Output of a DFT surrogate for real and hypothetical materials (not first-principles results)

When Sc3Ir2Ga (P4/mmm, No. 123) is calculated with ML-r²SCAN, the elastic stiffness constant C66 is 76.1 GPa.
When Y3SbTe2 (Immm, No. 71) is calculated with ML-r²SCAN, the DOS at the Fermi level is 0.468 per eV per atom.
When Be2SrSn6O12N2 (P-3) is calculated with ML-r²SCAN, the highest lattice vibrational frequency is 979 cm^-1.
We ran ML-r2SCAN+U shifted to the HSE06 gap on Ba3MnO5 (I4/mcm) and found that its direct optical absorption onset E_onset at 1 μm⁻¹ is 2.62 eV.
When Hf3Zr3CdIn2O16 (P-1) is calculated with ML-r²SCAN, the phonon free energy Fph(298 K) is 34 meV atom⁻¹.
We ran ML-r²SCAN on AgBC4O4 (P-43m) and found that its electron DOS effective mass is 7.4 m₀.
When BaAuPd10 (I4/mmm, No. 139) is calculated with ML-r²SCAN, the longitudinal elastic wave velocity (vl) is 4.05 km s⁻¹.
We ran ML-r²SCAN on MoOsRh (Imm2, No. 44) and found that its CIELAB lightness L* is 85.4.